ML estimates for real and hypothetical materials (not first-principles results):

Calculations on tetragonal strontium lanthanum scandium oxide (SrLa$_{2}$Sc$_{2}$O$_{7}$) (P4$_{2}$/mnm) with ML-r2SCAN and HSE06 yield an electronic part of the relative permittivity (ε$_{el}$) of 4.06.
Calculations on tetragonal lithium copper oxide (LiCuO$_{2}$) (I4$_{1}$/a) with ML-r2SCAN+U yield a K$_{0}$ of 96 GPa.
With ML-r2SCAN with HSE06's shift, we obtain for amorphous B51Fe49 oxynitride with 16% N (remark: a learned potential made the glass; this method failed a lab check) an estimated optical band gap (Tauc) of 4.02 eV.
With ML-r2SCAN+rVV10, we obtain for monoclinic Rh$_{2}$S$_{2}$IBr (Cm) an average electron effective mass of 0.49 m₀.
With ML-r2SCAN, averaged at 300 K, over all directions, we obtain for orthorhombic Hf$_{2}$H$_{2}$BrNO$_{2}$ (Pnma) an average hole effective mass of 1.69 m₀.
Calculations on orthorhombic strontium scandium thallium nitride (Sr$_{21}$Sc$_{2}$Tl$_{9}$N$_{7}$) (P222$_{1}$) with ML-DFT (r2SCAN) yield a K$_{0}$ of 36.9 GPa.
With ML-DFT (r2SCAN), we obtain for the (010) surface of FeSiP (Cmmm) a surface formation energy of 1.48 J m⁻².
Calculations on rhombohedral MnLu$_{2}$B$_{4}$PC (R-3m) with ML-DFT (r2SCAN) yield a ΔE$_{f}$ of -0.69 eV/atom.